Sr3VB7 [R3m, rhombohedral] by ML-DFT-r2SCAN -> average acoustic velocity 4.53 km s⁻¹
Cu3Re3IrPt2Rh3 [R-3m, rhombohedral] by ML-DFT-r2SCAN -> average acoustic velocity 2.95 km s⁻¹